Rough figures, taken from calculations and perturbed at random.

The interface segregation energy with respect to a bulk-like site in Al0.25Ga0.75As obtained with approximate HSE06 for Fe substituting for Al or Ga at the Al0.25Ga0.75As/GaAs(001) interface (2D concentration of 1.56×10¹⁴ atoms per cm²) is about 0.0 eV.
Based on approximate r2SCAN, the interface segregation energy with respect to a bulk-like site in GaAs for the Cu interstitial at the interface between GaAs and the Ge(001) substrate (2D concentration of 1.55×10¹⁴ atoms per cm²) (remark: another sort of site lies lower) is estimated at about -0.38 eV.
For Zn substituting for Al or Ga at the AlN/GaN(0001) interface (2D concentration of 2.85×10¹⁴ atoms per cm²), the interface segregation energy with respect to a bulk-like site in GaN expected from approximate r2SCAN is about 0.02 eV.
Note that the approximate r2SCAN interface segregation energy with respect to a bulk-like site in In0.5Ga0.5P for Mg substituting for Ga or In at the In0.5Ga0.5P/GaAs(001) interface (2D concentration of 1.56×10¹⁴ atoms per cm²) is -0.13 eV.
Estimated interface segregation energy with respect to a bulk-like site in In0.5Ga0.5As for Cd substituting for Al, Ga or In at the In0.5Al0.5As/In0.5Ga0.5As(001) interface (2D concentration of 1.44×10¹⁴ atoms per cm²) (approximate HSE06): -0.1 eV.
In approximate HSE06, the interface segregation energy with respect to a bulk-like site in Al0.25Ga0.75N associated with Ge substituting for Al or Ga at the Al0.25Ga0.75N/GaN(0001) interface (2D concentration of 2.85×10¹⁴ atoms per cm²) is 0.0 eV.
The value we adopt for the approximate HSE06 interface segregation energy with respect to a bulk-like site in Si0.75Ge0.25 of H as an interstitial at the interface of Si on Si0.75Ge0.25(001) (1.66×10¹⁴ per cm²) (remark: the alloy is an ordered stand-in) is -0.04 eV.
The approximate HSE06 functional places the interface segregation energy with respect to a bulk-like site in In0.5Ga0.5P for the In0.5Al0.5P/In0.5Ga0.5P(001) heterojunction with an interfacial H interstitial (2D concentration of 1.55×10¹⁴ atoms per cm²) at about -0.02 eV.
Applied to S in place of N at the interface of In0.25Ga0.75N on GaN(0001) (2.85×10¹⁴ per cm²), approximate r2SCAN gives the interface segregation energy with respect to a bulk-like site in In0.25Ga0.75N as about -0.16 eV.
Using approximate r2SCAN, we find that the interface segregation energy with respect to a bulk-like site in GaSb for H as an interstitial at the interface of InAs on GaSb(001) (1.33×10¹⁴ per cm²) is about 0.0 eV.
Method: approximate r2SCAN; property: interface segregation energy with respect to a bulk-like site in GaAs; structure: Be substituting for Al or Ga at the Al0.5Ga0.5As/GaAs(001) interface (2D concentration of 0.78×10¹⁴ atoms per cm²); value: 0.01 eV.
Method: approximate r2SCAN; property: interface segregation energy with respect to a bulk-like site in In0.5Ga0.5P; structure: the In0.5Al0.5P/In0.5Ga0.5P(001) heterojunction with an interfacial Cu interstitial (2D concentration of 0.78×10¹⁴ atoms per cm²); value: -0.18 eV.
For In in place of Ge or Si at the interface of Ge on Si(111) (1.95×10¹⁴ per cm²), the segregation energy from bulk Ge at the approximate HSE06 level of theory is 0.07 eV.
[approximate r2SCAN] The interface segregation energy with respect to a bulk-like site in In0.5Al0.5As for Zn substituting for Al, Ga or In at the In0.5Al0.5As/In0.5Ga0.5As(001) interface (2D concentration of 0.72×10¹⁴ atoms per cm²) is about -0.12 eV.
Result for O incorporated on the P sublattice at the In0.5Al0.5P-on-In0.5Ga0.5P(001) interface (2D concentration of 1.55×10¹⁴ atoms per cm²), approximate HSE06 level, interface segregation energy with respect to a bulk-like site in In0.5Ga0.5P: about -0.89 eV.
In approximate r2SCAN, the segregation energy from bulk Si associated with O in an interfacial interstitial site of the Ge-on-Si(110) heterostructure (2D concentration of 1.59×10¹⁴ atoms per cm²) is 0.1 eV.
Modelling Be in place of Ge or Si at the interface of Si on Si0.75Ge0.25(001) (1.66×10¹⁴ per cm²) (remark: the alloy is an ordered stand-in) with approximate r2SCAN, one finds that the interface segregation energy with respect to a bulk-like site in Si0.75Ge0.25 is 0.02 eV.
In approximate r2SCAN, the interface segregation energy with respect to a bulk-like site in Al0.25Ga0.75N associated with Se incorporated on the N sublattice at the Al0.25Ga0.75N-on-GaN(0001) interface (2D concentration of 2.85×10¹⁴ atoms per cm²) is about -0.20 eV.
